A fitted model's guesses for known or invented materials (not first-principles results).

With ML-r2SCAN+rVV10, we obtain for C12H16I2Cl2Na2O7S2 (C2) a density of states effective mass for electrons of 7 mₑ.
With ML-r2SCAN+rVV10, we obtain for Ba8Ra4Sb2As4O3 (P21/m) a density of states effective mass for electrons of 0.5 mₑ.
With ML-DFT-r2SCAN, we obtain for MgAg2HfF8 (Pmmm) a density of states effective mass for electrons of 0.6 mₑ.
Calculations on Sr3Ga2P4 (C2/c) with ML-DFT-r2SCAN yield a density of states effective mass for electrons of 1.3 mₑ.
With ML-r2SCAN+U, we obtain for Ba3V(BO3)3 (P-1) a density of states effective mass for electrons of 13 mₑ.
Calculations on MgMnF4 (P4/nbm) with ML-r2SCAN+U yield a density of states effective mass for electrons of 0.5 mₑ.
With ML-DFT-r2SCAN, we obtain for Na(H3VO4)(H2VO4) (P21/c) a density of states effective mass for electrons of 12 mₑ.
With ML-r2SCAN+U, we obtain for BiTiWO6 (Cc) a density of states effective mass for electrons of 2.6 mₑ.
Calculations on LiMgSBr (P3m1) with ML-r2SCAN+rVV10 yield a density of states effective mass for electrons of 0.3 mₑ.
With ML-r2SCAN+rVV10, we obtain for Sr2Ca4Bi3Cl3 (P21) a density of states effective mass for electrons of 0.6 mₑ.
Calculations on CaIn6Te10 (C2) with ML-r2SCAN+rVV10 yield a density of states effective mass for electrons of 0.5 mₑ.
Calculations on Al2Te2S (Cc) with ML-r2SCAN+rVV10 yield a density of states effective mass for electrons of 0.7 mₑ.
Calculations on Bi2As3IrO12 (R-3m) with ML-DFT-r2SCAN yield a density of states effective mass for electrons of 2.5 mₑ.
With ML-r2SCAN+rVV10, we obtain for Dy3Ag3Bi4 (I-43d) a density of states effective mass for electrons of 0.6 mₑ.
With ML-DFT-r2SCAN, we obtain for PbZrS3 (Pm-3m) a density of states effective mass for electrons of 1.1 mₑ.
With ML-r2SCAN+U, we obtain for Ni2P2O7 (C2/m) a density of states effective mass for electrons of 12 mₑ.